Values estimated by a neural network (not calculations):

- TaS2/ML MoS2: ML-r2SCAN+rVV10 rigid work of separation 0.32 J/m2
- monolayer HfSe2 on VS2: ML-r2SCAN+rVV10 rigid work of separation 0.27 J/m2
- TiTe2/ML SnSe2: ML-r2SCAN+rVV10 rigid work of separation 0.25 J/m2
- Co(0001)/ML GeS: ML-r2SCAN+rVV10 rigid work of separation 2.47 J/m2
- Ga(010)/ML GaSe: ML-r2SCAN+rVV10 rigid work of separation 0.27 J/m2
- monolayer BiOCl on CuZn(110): ML-r2SCAN+rVV10 rigid work of separation 0.29 J/m2
- monolayer WSe2 on Ni(111): ML-r2SCAN+rVV10 rigid work of separation 1.07 J/m2
- TaS2/ML α-In2Se3 (tetrahedral In down): ML-r2SCAN+rVV10 rigid work of separation 0.25 J/m2
- 1T-TaS2/ML HfSe2: ML-r2SCAN+rVV10 rigid work of separation 0.27 J/m2
- Sn(100)/ML MoSi2N4: ML-r2SCAN+rVV10 rigid work of separation 0.32 J/m2
- NiSi2(110)/ML PdS2: ML-r2SCAN+rVV10 rigid work of separation 0.71 J/m2
- monolayer MoTe2 on AuAl2(111): ML-r2SCAN+rVV10 rigid work of separation 0.63 J/m2
- Os(0001)/ML phosphorene: ML-r2SCAN+rVV10 rigid work of separation 3.72 J/m2
- As(0001)/ML α-In2Se3 (octahedral In down): ML-r2SCAN+rVV10 rigid work of separation 0.29 J/m2
- Nb(110)/ML BiOBr: ML-r2SCAN+rVV10 rigid work of separation 0.72 J/m2
- monolayer SnO on TiTe2: ML-r2SCAN+rVV10 rigid work of separation 0.22 J/m2
- IrO2(110)/ML ZrS2: ML-r2SCAN+rVV10 rigid work of separation 0.37 J/m2
- Nb(110)/ML ZrSe2: ML-r2SCAN+rVV10 rigid work of separation 2.16 J/m2
- VN(100)/ML ZrS3: ML-r2SCAN+rVV10 rigid work of separation 0.71 J/m2
- Cu(100)/ML Bi2Se3: ML-r2SCAN+rVV10 rigid work of separation 1.52 J/m2
- monolayer WSSe (Se side down) on Tl(0001): ML-r2SCAN+rVV10 rigid work of separation 0.41 J/m2
- ZrSiTe/ML ZrS3: ML-r2SCAN+rVV10 rigid work of separation 0.28 J/m2
- monolayer PdS2 on TiTe2: ML-r2SCAN+rVV10 rigid work of separation 0.27 J/m2
- MoSi2(110)/ML MoSSe (Se side down): ML-r2SCAN+rVV10 rigid work of separation 0.77 J/m2